Surrogate-model predictions

Within estimated r²SCAN+rVV10, a film of YPt₃(100) on LaYO₃(100) (remark: this method failed a lab check: work of separation) is found to have an ideal work of separation of 1.69 J m-2.

Within estimated r²SCAN+rVV10, a film of NbAs(101) on WTe₂(001) is found to have an ideal work of separation of 0.84 J m-2.

a film of Ca₃WO₆(001) on AlNbO₄(001) was studied in estimated r²SCAN+rVV10, where its ideal work of separation equals 1.33 J m-2.

a film of La₂BiO₂(103) on RbLuSe₂(101̄4) was studied in estimated r²SCAN+rVV10 (remark: this method failed a lab check: work of separation), where its ideal work of separation equals 1.11 J m-2.

a film of TaGe₂(0001) on Ga(100) was studied in estimated r²SCAN+rVV10, where its ideal work of separation equals 2 J m-2.

Within estimated r²SCAN+rVV10, a film of Sr₂Nb₅O₉(001) on SrAs(101̄0) (remark: this method failed a lab check: work of separation) is found to have an ideal work of separation of 1.27 J m-2.

a film of Y(0001) on quartz-type SiO₂(0001) was studied in estimated r²SCAN+rVV10 (remark: this method failed a lab check: a work of adhesion's change between two substrates), where its ideal work of separation equals 0.37 J m-2.

Within estimated r²SCAN+rVV10, a film of TiN(100) on Ba₂PdF₆(100) (remark: this method failed a lab check: work of separation) is found to have an ideal work of separation of 1.49 J m-2.